Estimates for ideal, clean interfaces

compound	method	remark	work of separation [J/m²]
Co2MnGe (110) [Fm-3m] deposited on SiC2N4 (110) [Pn-3m]	surrogate r2SCAN+rVV10	this method failed a lab check: work of separation	0.87
La2O3 (0001) [P-3m1] deposited on AlAsO4 (0001) [P3121]	surrogate r2SCAN+rVV10	-	1.34
Rh (111) on a N-terminated MoN (11−20) (δ-MoN structure) substrate	surrogate r2SCAN+rVV10	this method has passed no lab check, and failed one on pairs that react	2.83
NdSb (100) [Fm-3m] deposited on WC (10-10) [P-6m2]	surrogate r2SCAN+rVV10	-	2.19
Fdd2 Y3Ge5(001) on F-43m CdS(110)	surrogate r2SCAN+rVV10	this method failed a lab check: work of separation	0.75
TaS2 (0001) [P63/mmc] deposited on Ta2Si (101) [I4/mcm]	surrogate r2SCAN+rVV10	-	1.93
TmIn3 (100) [Pm-3m] deposited on ZrB2 (10-11) [P6/mmm]	surrogate r2SCAN+rVV10	-	2.52
BiOI (001) [P4/nmm] deposited on PdSe2 (001) [Pbca]	surrogate r2SCAN+rVV10	-	0.32
P-3m1 TiTe2(0001) on P63/mmc Tm(0001)	surrogate r2SCAN+rVV10	-	2.04
Au (001) on a Si3N4 (0001) (α-silicon nitride structure) substrate	surrogate r2SCAN+rVV10	this method failed its lab check	1.03
LiH (100) [Fm-3m] deposited on Ba2NF (01-12) [R-3m]	surrogate r2SCAN+rVV10	-	0.2
AlGaAs2 (001) [P-4m2] [zincblende (100)] deposited on AgCuS (110) [Cmcm]	surrogate r2SCAN+rVV10	-	1.09